Estimates, from a fitted model

Columns: ML-estimated band gap [eV]; ML-estimated static dielectric constant; ML-estimated thermal conductivity k [W/(cm K)]; ML-estimated formation enthalpy [eV/atom]; ML-estimated volume per atom [Å^3]
NaSiSn: 0.67 19.3 0.0300 -0.13 25.5
KGaTe2: 1.65 10.5 0.0127 -0.82 32.2
TaH7N4: 3.75 7.8 0.0260 -0.36 9.15
Cu0.01Bi2Te0.85Se0.15O2: 0.75 117 0.0085 -0.96 20.7
Co0.962Nb0.038O [R-3m, no. 166]: 2.75 16.1 0.078 -1.35 9.77
K3V2AsS11 [Cc, no. 9]: 1.70 8.9 0.0106 -0.84 24.4
Cu0.8722Co0.0088Ga5.544Se7.575: 1.90 10.5 0.0267 -0.74 23.8
CsPS3: 3.03 6.8 0.0099 -0.87 29.9
CaAl1.98Ti0.02O4: 6.72 9.1 0.0456 -3.45 12.82
Bi9O7.5S5.85Se0.15: 1.32 151 0.0102 -0.90 19.38
dilithium tetrachlorocuprate: 2.50 6.3 0.0148 -1.55 19.48
Cd3K2O8Sn2: 2.90 11.1 0.0286 -1.68 14.78
MgZn2N2: 1.90 25.0 0.062 -0.42 10.94
LaCrTe3: 0.07 20.3 0.0104 -1.07 27.7
RbAl5Se8: 3.21 9.0 0.0117 -1.20 26.6
AgB3P2S10: 2.77 7.1 0.0201 -0.41 20.6